Approximate values from a learned model

According to ML-DFT-r2SCAN, a-HfO2-La2O3-ZrO2 (30.1 mol% ZrO2 and 20.5 mol% La2O3, balance HfO2) (remark: a learned potential made the glass) has a static dielectric constant of 22.5.
According to ML-DFT-r2SCAN, a-Al2O3-SiO2-HfO2 (38 mol% SiO2 and 21.1 mol% HfO2, balance Al2O3) (remark: a learned potential made the glass) has a static dielectric constant of 8.3.
According to ML-DFT-r2SCAN, a-B2O3-Bi2O3-SrO (32 mol% B2O3 and 24.2 mol% Bi2O3, balance SrO) (remark: a learned potential made the glass) has a static dielectric constant of 13.0.
At the ML-DFT-r2SCAN level, amorphous Si52Ti48 oxide (remark: a learned potential made the glass) shows a static dielectric constant of 9.0.
At the ML-DFT-r2SCAN level, a-Al0.61Mg0.39OxNy (N/(N+O) = 0.5) (remark: a learned potential made the glass) shows a static dielectric constant of 10.0.
At the ML-DFT-r2SCAN level, a-La2O3-HfO2-ZrO2 (36.2 mol% HfO2 and 18.8 mol% ZrO2, balance La2O3) (remark: a learned potential made the glass) shows a static dielectric constant of 24.3.
According to ML-DFT-r2SCAN, a-Sb9Sn13Te78 (remark: a learned potential made the glass) has a static dielectric constant of 41.8.
According to ML-DFT-r2SCAN, amorphous La79Y13Nb8 oxide (remark: a learned potential made the glass) has a static dielectric constant of 25.6.
At the ML-DFT-r2SCAN level, amorphous Si81Ti14Te5 oxide (remark: a learned potential made the glass) shows a static dielectric constant of 4.92.
According to ML-DFT-r2SCAN, a-SnO2-ZnO-In2O3-Ga2O3 (31.5 mol% ZnO, 13.3 mol% In2O3 and 7.9 mol% Ga2O3, balance SnO2) (remark: a learned potential made the glass) has a static dielectric constant of 14.7.
According to ML-DFT-r2SCAN, amorphous In53Si47 oxide (remark: a learned potential made the glass) has a static dielectric constant of 9.7.
According to ML-DFT-r2SCAN, a-GeO2-Ga2O3-SnO2-ZnO (22.6 mol% SnO2, 13.6 mol% ZnO and 13 mol% Ga2O3, balance GeO2) (remark: a learned potential made the glass) has a static dielectric constant of 10.5.
According to ML-DFT-r2SCAN, a-Ta2O5-Nb2O5-HfO2 (30.5 mol% HfO2 and 21.2 mol% Nb2O5, balance Ta2O5) (remark: a learned potential made the glass) has a static dielectric constant of 19.1.
According to ML-DFT-r2SCAN, amorphous Lu38Ga17Te28Se17 (remark: a learned potential made the glass) has a static dielectric constant of 17.6.
At the ML-DFT-r2SCAN level, a-Ga2O3-ZnO (48.1 mol% Ga2O3, balance ZnO) (remark: a learned potential made the glass) shows a static dielectric constant of 11.7.
According to ML-DFT-r2SCAN, amorphous In66Sn27Si7 oxide (remark: a learned potential made the glass) has a static dielectric constant of 15.0.
At the ML-DFT-r2SCAN level, amorphous Ti62Si20La18 oxide (remark: a learned potential made the glass) shows a static dielectric constant of 20.9.
At the ML-DFT-r2SCAN level, a-Ge11Sb31Se34Te24 (remark: a learned potential made the glass) shows a static dielectric constant of 29.5.
According to ML-DFT-r2SCAN, a-SnO2-Ga2O3-In2O3-Bi2O3 (24.1 mol% Ga2O3, 11.3 mol% In2O3 and 6.4 mol% Bi2O3, balance SnO2) (remark: a learned potential made the glass) has a static dielectric constant of 14.9.
At the ML-DFT-r2SCAN level, a-HfO2-Y2O3-Al2O3 (22.2 mol% Y2O3 and 16.7 mol% Al2O3, balance HfO2) (remark: a learned potential made the glass) shows a static dielectric constant of 16.9.
According to ML-DFT-r2SCAN, a-Ge0.87Sr0.13O1.87 (remark: a learned potential made the glass) has a static dielectric constant of 7.7.
At the ML-DFT-r2SCAN level, a-Al0.45Hf0.44Si0.11OxNy (N/(N+O) = 0.07) (remark: a learned potential made the glass) shows a static dielectric constant of 12.8.
At the ML-DFT-r2SCAN level, a-ZnO-GeO2-WO3 (23 mol% GeO2 and 9 mol% WO3, balance ZnO) (remark: a learned potential made the glass) shows a static dielectric constant of 12.1.
According to ML-DFT-r2SCAN, amorphous Si75Al19Y6 oxynitride with 19% N (remark: a learned potential made the glass) has a static dielectric constant of 6.09.
At the ML-DFT-r2SCAN level, a-Zn0.56Y0.28B0.16OxNy (N/(N+O) = 0.23) (remark: a learned potential made the glass) shows a static dielectric constant of 14.7.
According to ML-DFT-r2SCAN, a-Ge16S44Se35Sn5 (remark: a learned potential made the glass) has a static dielectric constant of 6.99.
At the ML-DFT-r2SCAN level, a-Sc2O3-ZrO2 (40.8 mol% Sc2O3, balance ZrO2) (remark: a learned potential made the glass) shows a static dielectric constant of 22.4.
At the ML-DFT-r2SCAN level, a-ZnO-HfO2 (44 mol% HfO2, balance ZnO) (remark: a learned potential made the glass) shows a static dielectric constant of 16.6.
According to ML-DFT-r2SCAN, amorphous Sn45Al28Mg27 oxide (remark: a learned potential made the glass) has a static dielectric constant of 12.2.
At the ML-DFT-r2SCAN level, a-Bi29Se42Te29 (remark: a learned potential made the glass) shows a static dielectric constant of 31.5.
According to ML-DFT-r2SCAN, a-La0.66Al0.15Hf0.11Y0.08OxNy (N/(N+O) = 0.32) (remark: a learned potential made the glass) has a static dielectric constant of 24.7.
According to ML-DFT-r2SCAN, a-Si0.76Ta0.24O2.12 (remark: a learned potential made the glass) has a static dielectric constant of 5.79.